Estimates, from a fitted model

Columns: ML-estimated dielectric constant; ML-estimated average atomic volume [Å³]
Ba2NiGe2O7 is 9, 16.06
CrGeCO6 is 9, 11.51
Fe2 Hg2 O9 Ti2 is 23, 12.20
As2 S1 Si2 [Cmc2<sub>1</sub>, #36] is 11, 22.0
Ca1 Ga3 Nb1 O8 is 19, 12.72
Ba<sub>2</sub>Sm<sub>0.5</sub>Ho<sub>0.5</sub>NbCe<sub>0.018</sub>O<sub>6.04</sub> is 42, 15.32
Co1 F1 I1 is 6.4, 21.6
Sr<sub>2</sub>YNb<sub>0.95</sub>Ta<sub>0.05</sub>Ce<sub>0.016</sub>O<sub>6.032</sub> is 29, 14.05
PbTi<sub>0.9</sub>Hf<sub>0.1</sub>O<sub>3</sub> is 120, 12.98
Pd1 S4 Zn2 is 11, 19.75
Ti0.48Sn0.52O2 [P42/mnm] is 45, 11.12
Ca2BaMoO6 is 22, 14.15
Br3 F10 Sn1 Sr3 Y1 is 9, 18.12
Cl2 Cs1 O3 Te1 Tm1 [P2<sub>1</sub>/c, #14] is 7.9, 24.4
Na2Cu2SO6 is 7.5, 12.20
Cu2 Nb1 O6 Tm1 is 16, 12.06